Estimated by a model fitted to DFT

Q: What does ML-r²SCAN+rVV10 give for a FeSn (0001)/YPt₂ (111) stack?
A: The work of separation is 3.5 J/m².

Q: What does ML-r²SCAN+rVV10 give for a Sb₂Te (0001)/Ti₂O₃ (0001) stack?
A: The work of separation is 1.2 J/m².

Task: estimate the ML-r²SCAN+rVV10 result for a monoclinic HfO₂ (101̄)/SrMg₂Sb₂ (0001) stack.
Answer: work of separation 1 J/m²

Q: What does ML-r²SCAN+rVV10 give for a tetragonal ZrO₂ (100)/RuSb₂ (110) stack?
A: The work of separation is 0.8 J/m².